Surrogate-model predictions

alpha-Al2O3 (R-3c), Fe_Al substitution next to an extra, interstitial C atom | estimated HSE06 | binding energy for Fe_Al(0) + C_i(+1) → Fe_Al–C_i(+1): 0.88 eV
4H-SiC (P63mc), nitrogen replacing a silicon atom beside gallium in place of one silicon atom | ML-HSE06 | charge-conserving binding energy for Ga_Si(-1) + N_Si(+1) → Ga_Si–N_Si(0): 0.74 eV
wurtzite GaN (P63mc), Be on Ga's site next to Te on N's site | estimated HSE06 | binding energy associated with Be_Ga(-1) + Te_N(+1) → Be_Ga–Te_N(0): 1.55 eV
monoclinic HfO2, Zr occupying one Hf site paired with one H atom in an interstitial position at nearest-neighbour distance | ML-HSE06 | binding energy (positive if they attract) (Zr_Hf(0) + H_i(-1) → Zr_Hf–H_i(-1)): 0.11 eV
monoclinic ZrO2 (P21/c), Mg at a Zr site paired with a V_Zr vacancy | ML-estimated HSE06 | binding energy associated with Mg_Zr(-2) + v_Zr(0) → Mg_Zr–v_Zr(-2): 0.6 eV
β-Ga2O3, V_O vacancy beside Cd in place of one Ga atom | estimated HSE06 | binding energy (positive if they attract) (between neutral defects): 2.31 eV
c-Si, Al on Si's site next to a vacancy of Si | surrogate HSE06 | charge-neutral pair binding energy: 1.76 eV
low quartz (SiO2), Na_i interstitial beside a Ga_O substitution | ML-HSE06 | binding energy (positive if they attract) (Ga_O(+3) + Na_i(+1) → Ga_O–Na_i(+4)): -1.54 eV
bixbyite In2O3, vacant O site beside La substituting for In | ML-estimated HSE06 | binding energy (positive if they attract) (La_In(0) + v_O(+2) → La_In–v_O(+2)): 0.1 eV
hexagonal La2O3, C_O-Hf_La complex | ML-HSE06 | complex binding energy for total charge -3: 0.38 eV
ZB InP, F_P-Zr_In pair | ML-predicted HSE06 | complex binding energy, F_P(0) + Zr_In(+1) → F_P–Zr_In(+1): 0.53 eV